Estimates for ideal, clean interfaces

When Mo3B2(201) on top of TiTc(110) is calculated with ML-estimated r2SCAN+rVV10, the ideal work of separation is 5.56 J/m^2.
When Sc3InN(110) on top of AuI(001) is calculated with ML-estimated r2SCAN+rVV10 (remark: this method failed a lab check: work of separation), the ideal work of separation is 1.85 J/m^2.
We ran ML-estimated r2SCAN+rVV10 on MnPt(110) on top of KLaTe2(01-12) (remark: this method failed a lab check: work of separation) and found that its ideal work of separation is 1.28 J/m^2.
We ran ML-estimated r2SCAN+rVV10 on Ti3Al(0001) on top of K2SiF6(111) (remark: this method failed a lab check: work of separation) and found that its ideal work of separation is 0.42 J/m^2.
We ran ML-estimated r2SCAN+rVV10 on rhombohedral CuAlO2(01-12) on top of Li3PO4(101) and found that its ideal work of separation is 0.87 J/m^2.
When A15 W(110) on top of Sr4As2O(001) is calculated with ML-estimated r2SCAN+rVV10 (remark: this method failed a lab check: work of separation), the ideal work of separation is 2.04 J/m^2.
We ran ML-estimated r2SCAN+rVV10 on Pnma NiGe(011) on Pm-3m NbO(100) and found that its ideal work of separation is 2.85 J/m^2.
We ran ML-estimated r2SCAN+rVV10 on R-3m Pt3Te4(0001) on Fddd TiGe2(010) and found that its ideal work of separation is 0.81 J/m^2.
When P6/mmm YGa2(10-11) on P63/mmc Nb2GaC(0001) is calculated with ML-estimated r2SCAN+rVV10, the ideal work of separation is 3.55 J/m^2.
When AlNbO4(001) on top of CuGaS2(101) is calculated with ML-estimated r2SCAN+rVV10, the ideal work of separation is 0.37 J/m^2.
We ran ML-estimated r2SCAN+rVV10 on Pb(100) on top of BaZrO3(110) (remark: this method failed a lab check: work of separation) and found that its ideal work of separation is 0.51 J/m^2.
When CuAu(001) on top of Sb2S3(100) is calculated with ML-estimated r2SCAN+rVV10 (remark: this method failed a lab check: work of separation), the ideal work of separation is 1.57 J/m^2.
We ran ML-estimated r2SCAN+rVV10 on ZrPtGe(001) on top of Pt2Si3(0001) and found that its ideal work of separation is 3.3 J/m^2.
We ran ML-estimated r2SCAN+rVV10 on Pd(110) on top of Zr5Te4(110) and found that its ideal work of separation is 2.84 J/m^2.
When C2/m CoGe(110) on F-43m NiMnSb(111) is calculated with ML-estimated r2SCAN+rVV10, the ideal work of separation is 3.38 J/m^2.
We ran ML-estimated r2SCAN+rVV10 on YZn(111) on top of Ca2PI(0001) (remark: this method failed a lab check: work of separation) and found that its ideal work of separation is 0.6 J/m^2.
We ran ML-estimated r2SCAN+rVV10 on HoHg(100) on top of LaCuO3(11-20) and found that its ideal work of separation is 5.95 J/m^2.
We ran ML-estimated r2SCAN+rVV10 on ZrRh3(110) on top of SrF2(110) (remark: this method failed a lab check: work of separation) and found that its ideal work of separation is 1.41 J/m^2.
We ran ML-estimated r2SCAN+rVV10 on Ta3Al2C(110) on top of Ca3SnO(110) (remark: this method failed a lab check: work of separation) and found that its ideal work of separation is 1.94 J/m^2.
We ran ML-estimated r2SCAN+rVV10 on Re(0001) on top of Li2CO3(001) (zabuyelite structure) (remark: this method failed a lab check: a work of adhesion's change between two substrates) and found that its ideal work of separation is 0.42 J/m^2.
We ran ML-estimated r2SCAN+rVV10 on Au(001) on top of Ti2N(101) (anti-rutile structure) (remark: this method has passed no lab check, and failed one on pairs that react) and found that its ideal work of separation is 3.2 J/m^2.
When InBi(001) on top of HfC(100) is calculated with ML-estimated r2SCAN+rVV10, the ideal work of separation is 0.75 J/m^2.
When CdAs2(100) on top of Li2PdO2(001) is calculated with ML-estimated r2SCAN+rVV10, the ideal work of separation is 0.47 J/m^2.
When TiAl(101) on top of PdCoO2(01-15) is calculated with ML-estimated r2SCAN+rVV10, the ideal work of separation is 4.14 J/m^2.